Q: What does ML-r²SCAN+rVV10 with HSE06 band edges give for cubic CoAl₂O₄(100) on rhombohedral Ba₂BiSbO₆(11-20)?
A: The valence band offset of CoAl₂O₄ with respect to Ba₂BiSbO₆ is -0.54 eV.

Q: What does ML-r²SCAN+rVV10 with HSE06 band edges give for cubic BaTe(100) on rhombohedral KErTe₂(10-14) (remark: 4f levels left out)?
A: The valence band offset of BaTe with respect to KErTe₂ is -0.39 eV.